Surrogate-model predictions

* Ir(110) grown on hexagonal BN(0001): estimated r2SCAN+rVV10 (remark: this method failed a lab check: work of separation) work of separation 0.75 J/m^2
* P63/mmc C(0001) on R-3m KHoS2(10-14): estimated r2SCAN+rVV10 (remark: this method failed a lab check: work of separation) work of separation 0.24 J/m^2
* I4/mcm V5Si3(100) on Pm-3m Ca3BiN(100): estimated r2SCAN+rVV10 (remark: this method failed a lab check: work of separation) work of separation 2.57 J/m^2
* P-4m2 AlGaAs2(112) [zincblende (110)] on Pnma LaScO3(001): estimated r2SCAN+rVV10 work of separation 1.69 J/m^2
* I4/mcm CuAl2(101) on I41md TaP(001): estimated r2SCAN+rVV10 work of separation 3.86 J/m^2
* AuSn(10-10) grown on Cr<sub>3</sub>C(010): estimated r2SCAN+rVV10 work of separation 3.41 J/m^2
* Ni(001)/Ta<sub>2</sub>C(01−11) (anti-CdI2 structure): estimated r2SCAN+rVV10 (remark: this method has passed no lab check, and failed one on pairs that react) work of separation 4.46 J/m^2
* La<sub>2</sub>TiO<sub>5</sub>(100) grown on CaF<sub>2</sub>(110): estimated r2SCAN+rVV10 work of separation 1.3 J/m^2
* Lu(0001) grown on Fe<sub>3</sub>O<sub>4</sub>(100): estimated r2SCAN+rVV10 work of separation 3.5 J/m^2
* ZrB<sub>12</sub>(110) grown on VH<sub>2</sub>(110): estimated r2SCAN+rVV10 work of separation 3.64 J/m^2
* I4/mmm Ba2SnO4(001) on Fd-3m MgAl2O4(100): estimated r2SCAN+rVV10 work of separation 1.33 J/m^2
* TaSb<sub>2</sub>(001) grown on ZrGe(010): estimated r2SCAN+rVV10 work of separation 2.94 J/m^2